Rough figures, taken from calculations and perturbed at random.

The entry for N on O's site next to a vacancy of In in bixbyite In2O3 (Ia-3) records the approximate PBE0 binding energy E<sub>b</sub> (positive if bound) for N<sub>O</sub><sup>4+</sup> + v<sub>In</sub><sup>0</sup> → (N<sub>O</sub>-v<sub>In</sub>)<sup>4+</sup> as about 5.21 eV.
Result for Cl on C's site next to a vacancy of C in 4H-SiC (P63mc) (remark: Cl_C–v_C(+1) has rearranged away from the named sites), approximate r2SCAN meta-GGA level, binding energy E<sub>b</sub> (positive if bound) for Cl<sub>C</sub><sup>+</sup> + v<sub>C</sub><sup>0</sup> → (Cl<sub>C</sub>-v<sub>C</sub>)<sup>+</sup>: about 2.88 eV.
The binding energy E<sub>b</sub> (positive if bound) for Be<sub>Ga</sub><sup>-</sup> + v<sub>Ga</sub><sup>2-</sup> → (Be<sub>Ga</sub>-v<sub>Ga</sub>)<sup>3-</sup> that approximate HSE06 hybrid DFT assigns to Be on Ga's site next to a vacancy of Ga in beta-Ga2O3 (C2/m) (remark: Be_Ga–v_Ga can rearrange into a lower defect; the host may rearrange around v_Ga(-2); v_Ga can rearrange into a lower defect) is -0.66 eV.
Approximate HSE06 hybrid DFT predicts the binding energy E<sub>b</sub> (positive if bound) for F<sub>O</sub><sup>+</sup> + H<sub>i</sub><sup>+</sup> → (F<sub>O</sub>-H<sub>i</sub>)<sup>2+</sup> for the hydrogen–fluorine complex (H<sub>i</sub>–F<sub>O</sub>) in hafnon (hafnium silicate) to be about 0.0 eV.
The approximate HSE06 hybrid DFT value of the binding energy E<sub>b</sub> (positive if bound) for P<sub>Ge</sub><sup>+</sup> + Sb<sub>Si</sub><sup>+</sup> + 2 e⁻ → (P<sub>Ge</sub>-Sb<sub>Si</sub>)<sup>0</sup> for the antimony–phosphorus complex (Sb<sub>Si</sub>–P<sub>Ge</sub>) in zinc-blende Si<sub>0.5</sub>Ge<sub>0.5</sub> (F-43m, cubic, ordered alloy structure) is about -0.01 eV.
The approximate PBE0 data give the binding energy E<sub>b</sub> (positive if bound) for Li<sub>Al</sub><sup>+</sup> + Mg<sub>Al</sub><sup>0</sup> → (Li<sub>Al</sub>-Mg<sub>Al</sub>)<sup>+</sup> for the magnesium–lithium complex (Mg<sub>Al</sub>–Li<sub>Al</sub>) in w-aluminum nitride as 0.99 eV.
For the zinc–carbon complex (Zn<sub>Al</sub>–C<sub>O</sub>) in sapphire (alumina) (remark: C_O–Zn_Al(+5) may not be converged; the host may rearrange around C_O–Zn_Al(+5); C_O(+6) may not be converged), we find the approximate HSE06 hybrid DFT binding energy E<sub>b</sub> (positive if bound) for C<sub>O</sub><sup>6+</sup> + Zn<sub>Al</sub><sup>-</sup> → (C<sub>O</sub>-Zn<sub>Al</sub>)<sup>5+</sup> to be 2.91 eV.
